Rough figures, taken from calculations and perturbed at random

approximate HSE06 run on hexagonal La2O3, Hf on the La site next to a Si atom occupying a La site (remark: the host may rearrange around Hf_La–Si_La(+4)) finished: binding energy (positive if they attract) (Hf_La(+1) + Si_La(+1) + 2 h⁺ → Hf_La–Si_La(+4)) = 0.58 eV
approximate HSE06 run on polar orthorhombic HfO2, oxygen atom at an interstitial site beside silicon substituting for hafnium finished: binding energy of the 0 complex = 0.8 eV
approximate HSE06 run on silicon, Te_Si-Si_i pair (remark: the host may rearrange around Te_Si–Si_i(0)) finished: binding energy with the Fermi level at the conduction band's bottom = 2.05 eV
approximate HSE06 run on 2H-MoS2, F at a site normally held by S and Nb substituting for Mo side by side finished: binding energy when E_F lies at the conduction band's bottom = 0.39 eV
approximate HSE06 run on wurtzite AlN, Hf_Al-O_N complex finished: energy lowering upon pairing, Hf_Al(0) + O_N(+1) → Hf_Al–O_N(+1) = 0.2 eV
approximate HSE06 run on 4H-SiC (space group P63mc), O on C's site next to interstitial H finished: binding energy for E_F pinned at mid-gap = 1.55 eV
approximate HSE06 run on zinc-blende GaP, extra H atom between lattice sites with Mg at a site normally held by Ga as its nearest neighbour finished: neutral complex dissociation energy = 2.67 eV
approximate HSE06 run on wurtzite GaN (space group P63mc), nearest-neighbour pair of an interstitial N atom and S substituting for N finished: binding energy in the neutral charge state = 1.12 eV
approximate HSE06 run on HfZrO4 (space group Pc), La on Hf's site next to Y on Zr's site, an ordered alloy (remark: the host may rearrange around La_Hf(+1)) finished: binding energy of the complex formed via La_Hf(+1) + Y_Zr(-1) → La_Hf–Y_Zr(0) = 0.5 eV
approximate HSE06 run on beta-Ga2O3, indium at a gallium site next to an oxygen vacancy finished: charge-conserving binding energy for In_Ga(0) + v_O(+2) → In_Ga–v_O(+2) = 0.18 eV
approximate HSE06 run on bixbyite In2O3, F on O's site next to interstitial F (remark: F_i can rearrange into a lower defect) finished: binding energy (positive if they attract) (F_O(+1) + F_i(-1) → F_O–F_i(0)) = 0.86 eV
approximate HSE06 run on alpha-Al2O3, complex of Si replacing an Al atom and the Al vacancy (remark: Si_Al–v_Al can rearrange into a lower defect; v_Al can rearrange into a lower defect) finished: charge-conserving binding energy for Si_Al(+1) + v_Al(0) → Si_Al–v_Al(+1) = 1.19 eV